These calculated values have been blurred a little, so none is exact

hafnium dioxide (Pca21, no. 29), La atom occupying a Hf lattice site complexed with a Mg atom occupying a Hf lattice site | approximate HSE06 hybrid DFT | binding energy (positive if they attract) (Fermi level at the conduction band's bottom): -0.17 eV
c-elemental silicon, substitutional Te atom complexed with a N interstitial defect | approximate HSE06 hybrid DFT | binding energy (positive if they attract) (between neutral defects): 1.92 eV
wurtzite gallium mononitride, C atom occupying a N lattice site complexed with a Li atom occupying a Ga lattice site | approximate HSE06 hybrid DFT (remark: C_N–Li_Ga(+5) can rearrange into a lower defect; C_N–Li_Ga(+5) may not be converged; C_N–Li_Ga can rearrange into a lower defect; the host may rearrange around C_N(+3)) | binding energy (positive if they attract) (Fermi level at the valence band's top): 5.88 eV
4H-carborundum, Mg atom occupying a Si lattice site complexed with a C-site vacancy | approximate HSE06 hybrid DFT | binding energy (positive if they attract) (Mg_Si(-2) + v_C(+2) → Mg_Si–v_C(0)): 3.22 eV